Surrogate-model predictions

Formula, Theory, Remark, Result
GaN(110) (F-43m) with a RbTmO₂(0001) (R-3m) overlayer, estimated r2SCAN+rVV10, -, ideal work of separation (W_sep) 0.47 J m⁻²
PdSb₂(111) (Pa-3) with a CoSn(0001) (P6/mmm) overlayer, estimated r2SCAN+rVV10, -, ideal work of separation (W_sep) 2.83 J m⁻²
Sn(101) (I4₁/amd) with a Ti₅Si₃(0001) (P6₃/mcm) overlayer, estimated r2SCAN+rVV10, -, ideal work of separation (W_sep) 2.54 J m⁻²
P6/mmm MgB2(10-10) on I-42m V3S(101), estimated r2SCAN+rVV10, -, ideal work of separation (W_sep) 4.64 J m⁻²
AlP(110) (F-43m) with a ZrGe(001) (Pnma) overlayer, estimated r2SCAN+rVV10, this method failed a lab check: work of separation, ideal work of separation (W_sep) 1.4 J m⁻²
Pd₇Se₄(010) (P2₁2₁2) with a TiGa₃(112) (I4/mmm) overlayer, estimated r2SCAN+rVV10, -, ideal work of separation (W_sep) 2.63 J m⁻²
Cu₃Al(021) (Pmmn) with a Rh(110) (Fm-3m) overlayer, estimated r2SCAN+rVV10, -, ideal work of separation (W_sep) 4.03 J m⁻²
Pm-3m TmMg(100) on Pm-3n V3Ge(110), estimated r2SCAN+rVV10, -, ideal work of separation (W_sep) 3.28 J m⁻²
SnO(001) (P4/nmm) with a NbP(001) (I4₁md) overlayer, estimated r2SCAN+rVV10, this method failed a lab check: work of separation, ideal work of separation (W_sep) 1.71 J m⁻²
Nb₂C(100) (Pnma) with a PtCoO₂(0001) (R-3m) overlayer, estimated r2SCAN+rVV10, -, ideal work of separation (W_sep) 5.38 J m⁻²
Ca(111)/β-gallia-structured Al₂O₃(100) stack, estimated r2SCAN+rVV10, this method failed a lab check: a work of adhesion's change between two substrates, separation work 0.45 J m⁻²
Pm-3m YAg(110) on Pm-3m BaSnO3(100), estimated r2SCAN+rVV10, this method failed a lab check: work of separation, ideal work of separation (W_sep) 3.39 J m⁻²